A fitted model's guesses for real and hypothetical materials (not calculations).

ML-hybrid DFT (HSE06) predicts that U$_2$Ca$_3$BaO$_{10}$ [No. 8] has an electronic permittivity of 3.72.